FeNa4Ge2S7 in C2, at 300 K by ML-r2SCAN → isochoric heat capacity 1.69 MJ/(m³ K)
SrZrB2O6 in R-3c, at 300 K by ML-r2SCAN → isochoric heat capacity 2.18 MJ/(m³ K)
La4Te2SeS4 in C2/m, at 300 K by ML-r2SCAN+rVV10 → isochoric heat capacity 1.31 MJ/(m³ K)
TmFe3B4O12 in R32, at 300 K by ML-r2SCAN+U → isochoric heat capacity 2.66 MJ/(m³ K)
CdCs2GeTe2S2 in C2, at 300 K by ML-r2SCAN → isochoric heat capacity 1.11 MJ/(m³ K)
layered Ti3Li2O7, at 300 K by ML-r2SCAN → isochoric heat capacity 2.80 MJ/(m³ K)
Cd2RbKTe9As6P2 in P3m1, at 300 K by ML-r2SCAN+rVV10 → isochoric heat capacity 1.29 MJ/(m³ K)
SrSiOSe2 in P212121, at 300 K by ML-r2SCAN → isochoric heat capacity 1.44 MJ/(m³ K)
PdPo7O16 in C2, at 300 K by ML-r2SCAN+U → isochoric heat capacity 2.43 MJ/(m³ K)
LiSnF5 in P-1, at 300 K by ML-r2SCAN → isochoric heat capacity 2.68 MJ/(m³ K)
TaNbCu6Te4S4 in Pnna, at 300 K by ML-r2SCAN → isochoric heat capacity 1.64 MJ/(m³ K)
CuFeIn4S8 in R3m, at 300 K by ML-r2SCAN → isochoric heat capacity 1.81 MJ/(m³ K)